Values estimated by a neural network (not first-principles results).

formula  symmetry  theory  largest atomic moment [μB]
V8Fe21Co7PtN14  P-6m2, hexagonal  ML-r2SCAN  2.8
Ta4Cu2N  Fd-3m  ML-r2SCAN  0.11